Formula; Symmetry; System; Functional; Ionization potential [eV]
barium yttrium ruthenium oxide Ba4YRu3O12; Cm; (31-3)-oriented surface, from the bulk band edges; ML-HSE06 hybrid DFT; 4.9
Sr7GeP6; Pbcn; (112) surface, from the bulk band edges; ML-HSE06 hybrid DFT; 2.7
BaMoH6; Fm-3m; (110) surface, from the bulk band edges; ML-HSE06 hybrid DFT; 4.1
SrMgAsI; P4/nmm; (101)-oriented surface, from the bulk band edges; ML-r2SCAN meta-GGA; 4.5
copper cadmium aluminum selenide CuCd2AlSe4; I-42m; (101)-oriented surface, from the bulk band edges; ML-HSE06 hybrid DFT; 6.0
BaSr2MgGe2O8; P-3; (01-11) surface, from the bulk band edges; ML-HSE06 hybrid DFT; 6.0
CdSb2F12; P-1; (011)-oriented surface, from the bulk band edges; ML-r2SCAN+U+rVV10; 11.2
Si3ZrO8; P-1; (100)-oriented surface, from the bulk band edges; ML-r2SCAN meta-GGA; 8.4
PbCrSeO6; C2; (10-1) surface, from the bulk band edges; ML-HSE06 hybrid DFT; 7.2
lithium aluminum fluoride Li2AlF5; Cmcm; (130)-oriented surface, from the bulk band edges; ML-HSE06 hybrid DFT; 10.4
BaGeN2; Pna21; (110)-oriented surface, from the bulk band edges; ML-r2SCAN meta-GGA; 2.7
NiAlON; Pmc21; (010)-oriented surface, from the bulk band edges; ML-HSE06 hybrid DFT; 6.2
MgSnSb2; I-42d; (001) surface, from the bulk band edges; ML-HSE06 hybrid DFT; 5.1
Sc6RhO12; R-3; (11-20) surface, from the bulk band edges; ML-r2SCAN meta-GGA; 5.2
trirutile ZnTa2O6; -; (100)-oriented surface, from the bulk band edges; ML-r2SCAN meta-GGA; 8.1
BaGeO3; Cmcm; (021)-oriented surface, from the bulk band edges; ML-r2SCAN meta-GGA; 6.2
strontium manganese platinum oxide Sr3Mn2PtO9; R-3m; (01-12)-oriented surface, from the bulk band edges; ML-r2SCAN+U; 5.1
AlC2P; P-4m2; (001)-oriented surface, from the bulk band edges; ML-r2SCAN meta-GGA; 5.5
Ag7Zn16InB8O32; I-42m; (110) surface, from the bulk band edges; ML-HSE06 hybrid DFT; 5.8
Cs11Sb3O13; P1; (010) surface, from the bulk band edges; ML-r2SCAN meta-GGA; 3.2
Ti2ZnNiP4O14; C2/m; (11-1)-oriented surface, from the bulk band edges; ML-HSE06 hybrid DFT; 6.3
In5Ag5Hg10S12O8; P-1; (010)-oriented surface, from the bulk band edges; ML-r2SCAN meta-GGA; 5.8
ordered GeSe0.75S0.25; P-1; (-112)-oriented surface, from the bulk band edges; ML-HSE06 hybrid DFT; 5.4
Cs2PtC2H2; C2/m; (111)-oriented surface, from the bulk band edges; ML-r2SCAN meta-GGA; 3.3